Machine-learning estimates, not calculations

compound; symmetry; system; method; result
monoclinic HfO2; P21/c; Y occupying one Hf site paired with S substituting for O at nearest-neighbour distance; ML-estimated HSE06; energy gain upon S_O(+2) + Y_Hf(-1) → S_O–Y_Hf(+1) 0.74 eV
zinc-blende InP; F-43m; complex of arsenic at a phosphorus site and a V_In vacancy; surrogate HSE06; reaction energy gain for As_P(0) + v_In(0) + h⁺ → As_P–v_In(+1) 0.99 eV
HfSiO4; I41/amd; Re on Hf's site next to Te on O's site; ML-HSE06; energy lowering upon pairing, Re_Hf(+3) + Te_O(+2) → Re_Hf–Te_O(+5) -1.35 eV
SiGe, ordered as zinc blende (the real alloy is random); -; complex of a Bi_Ge substitution and Li in place of one Si atom; ML-predicted HSE06; complex binding energy, Bi_Ge(+1) + Li_Si(-1) → Bi_Ge–Li_Si(0) 0.97 eV
α-GaN; -; Ta on Ga's site next to interstitial N; ML-predicted HSE06; complex binding energy with E_F at mid-gap 0.8 eV
sphalerite ZnTe; -; Al_Zn-In_Zn complex; surrogate HSE06; neutral complex dissociation energy -0.22 eV
4H-silicon carbide; -; defect pair of an interstitial Ni atom and an interstitial vanadium atom; ML-HSE06 hybrid DFT; binding energy (positive if they attract) (Ni_i(0) + vanadium_i(+2) → Ni_i–vanadium_i(+2)) 0.72 eV
cubic BAs; F-43m; Br_As-Si_B pair; estimated HSE06; binding energy (positive if they attract) (Br_As(+2) + Si_B(+1) → Br_As–Si_B(+3)) -1.18 eV